Estimated by a model fitted to DFT

| Formula | Symmetry | System | Method | Remark | Result |
|---|---|---|---|---|---|
| silicon | - | S_Si-Li_i pair | estimated HSE06 | shallow levels aren't counted | position of the +1/0 level above the VBM 1.05 eV |
| monoclinic ZrO2 | - | Si-on-O substitution paired with Cd at a site normally held by Zr at nearest-neighbour distance | estimated HSE06 | shallow levels aren't counted | transition level above valence band (+4/+2) 2.54 eV |
| β-Ga2O3 | - | Lu_Ga-F_i complex | ML-estimated HSE06 | shallow levels aren't counted | 0/-1 thermodynamic level (from VBM) 1.28 eV |
| HfO2 | Pca21 | interstitial Be next to interstitial F | estimated HSE06 | shallow levels aren't counted | thermodynamic charge transition level (-1/-3) from the valence band 5.56 eV |
| β-Si3N4 | - | Hf on Si's site next to a vacancy of Si | ML-HSE06 | shallow levels aren't counted | -3/-4 charge-state transition energy above the VBM 3.27 eV |
| zinc-blende CdTe | - | F on the Te site paired with Si replacing a Cd atom | ML-estimated HSE06 | shallow levels aren't counted | ε(+1/-1) referenced to the valence band edge 1.45 eV |
| α-quartz SiO2 | - | complex of boron replacing a silicon atom and beryllium on the silicon site | ML-estimated HSE06 | shallow levels aren't counted | transition level above valence band (+1/0) 0.19 eV |
| 4H-SiC | P6₃mc | defect pair of a Ga dopant on a C site and an interstitial vanadium atom | ML-predicted hybrid DFT (HSE06) | shallow levels aren't counted | transition level ε(0/1-) measured from the VBM 2.92 eV |